ML-r²SCAN gives RhAlO3 (R-3c) (at 300 K) a four phonon percent of heat carrying phonons scattering of 2.1.

ML-r²SCAN+U gives CaLaMnTaO6 (P21/c, No. 14) (for T = 300 K) a four phonon percent of heat carrying phonons scattering of 8.

ML-r²SCAN gives Na2Tb4Cd2GeSe10 (Ima2, No. 46) (for T = 300 K) a four phonon percent of heat carrying phonons scattering of 15.

ML-r²SCAN gives Ba2Y2O5 (Ima2, No. 46) (for T = 300 K) a four phonon percent of heat carrying phonons scattering of 10.

ML-r²SCAN+rVV10 gives W3OsSe2S6 (P3m1, No. 156) (for T = 300 K) a four phonon percent of heat carrying phonons scattering of 3.4.

ML-r²SCAN+rVV10 predicts that Mg4Te3Po (P-4m2, No. 115) (for T = 300 K) has a four phonon percent of heat carrying phonons scattering of 20.

ML-r²SCAN+rVV10 predicts that KGdGa6Se10 (C2, No. 5) (for T = 300 K) has a four phonon percent of heat carrying phonons scattering of 19.

ML-r²SCAN predicts that Cu2MgSiSeTe3 (Cm, No. 8) (for T = 300 K) has a four phonon percent of heat carrying phonons scattering of 14.